| compound | symmetry | case | method | result |
|---|---|---|---|---|
| ZnBiKTe$_{3}$ | P2$_{1}$/m | at 300 K | ML-r2SCAN+rVV10 | isotopically pure lattice thermal conductivity 0.78 W/(m K) |
| Cs2Cd3S4 | Pnma | temperature: 300 | ML-r2SCAN+rVV10 | mean lattice thermal conductivity with one isotope of each element at 300 K by the Boltzmann equation in r2SCAN 0.56 W/(m K) |
| La$_{2}$BaF$_{8}$ | C2/m | at 300 K | ML-r2SCAN | isotopically pure lattice thermal conductivity 1.95 W/(m K) |
| Ga$_{8}$ZnBe$_{3}$O$_{16}$ | I$\bar{4}$ | at 300 K | ML-r2SCAN | isotopically pure lattice thermal conductivity 19.3 W/(m K) |
| monoclinic CaWMoO7 | P2_1/c | temperature: 300 | ML-r2SCAN | mean lattice thermal conductivity with one isotope of each element at 300 K by the Boltzmann equation in r2SCAN 0.92 W/(m K) |
| MgCaBaP$_{2}$ | P3m1 | temperature: 300 | ML-r2SCAN | mean lattice thermal conductivity with one isotope of each element at 300 K by the Boltzmann equation in r2SCAN 3.4 W/(m K) |
| NiAg$_{2}$GeS$_{4}$ | P1 | at 300 K | ML-r2SCAN | isotopically pure lattice thermal conductivity 0.66 W/(m K) |
| Zn5Se4S | R3m | temperature: 300 | ML-r2SCAN | mean lattice thermal conductivity with one isotope of each element at 300 K by the Boltzmann equation in r2SCAN 16.0 W/(m K) |
| BaCaMgSbP | Cmc21 | at 300 K | ML-r2SCAN+rVV10 | isotopically pure lattice thermal conductivity 2.57 W/(m K) |
| Cs$_{2}$B$_{2}$S$_{3}$O | P2$_{1}$/c | at 300 K | ML-r2SCAN | isotopically pure lattice thermal conductivity 0.45 W/(m K) |
| Tm$_{12}$BrCl$_{3}$O$_{16}$ | P2 | temperature: 300 | ML-r2SCAN | mean lattice thermal conductivity with one isotope of each element at 300 K by the Boltzmann equation in r2SCAN 4.4 W/(m K) |
| BaGa$_{2}$O$_{4}$ (barium gallate) | Cmcm | - | ML-r2SCAN | mean lattice thermal conductivity with one isotope of each element at 300 K by the Boltzmann equation in r2SCAN 2.83 W/(m K) |
| Al$_{2}$ZnGeN$_{4}$ | P$\bar{4}$2m | at 300 K | ML-r2SCAN | isotopically pure lattice thermal conductivity 94 W/(m K) |
| ZnInPO$_{8}$S | I$\bar{4}$m2 | at 300 K | ML-r2SCAN | isotopically pure lattice thermal conductivity 2.21 W/(m K) |
| Ga4TiO8 | C2/m | at 300 K | ML-r2SCAN | isotopically pure lattice thermal conductivity 9.4 W/(m K) |
| C8H5ClO3 | P21/c | - | ML-r2SCAN | mean lattice thermal conductivity with one isotope of each element at 300 K by the Boltzmann equation in r2SCAN 1.49 W/(m K) |
| SrRaSiO$_{4}$ | R3m | at 300 K | ML-r2SCAN | isotopically pure lattice thermal conductivity 1.47 W/(m K) |
| Ag$_{3}$CrAsO$_{5}$ | P$\bar{4}$3n | temperature: 300 | ML-r2SCAN | mean lattice thermal conductivity with one isotope of each element at 300 K by the Boltzmann equation in r2SCAN 1.10 W/(m K) |
| SrTiO$_{3}$ (strontium titanate) | Pnma | at 300 K | ML-r2SCAN | isotopically pure lattice thermal conductivity 3.3 W/(m K) |
| Sr2CuGe2O7 | P-421m | at 300 K | ML-r2SCAN | isotopically pure lattice thermal conductivity 1.03 W/(m K) |
| GaNaSe$_{2}$ | Pna2$_{1}$ | at 300 K | ML-r2SCAN | isotopically pure lattice thermal conductivity 1.49 W/(m K) |
| ZrTl$_{2}$Se$_{3}$ | P2$_{1}$/m | at 300 K | ML-r2SCAN+rVV10 | isotopically pure lattice thermal conductivity 0.77 W/(m K) |
| NiTiO3 | R3c | temperature: 300 | ML-r2SCAN | mean lattice thermal conductivity with one isotope of each element at 300 K by the Boltzmann equation in r2SCAN 12.8 W/(m K) |
| Sc4Al6Zn5O20 | P31c | at 300 K | ML-r2SCAN | isotopically pure lattice thermal conductivity 11.1 W/(m K) |